Estimated by a model fitted to DFT

estimated HSE06 run on 4H-SiC, Sb on the Si sublattice adjacent to a single N interstitial (remark: shallow levels aren't counted) finished: thermodynamic charge transition level (+2/+1) from the valence band = 0.47 eV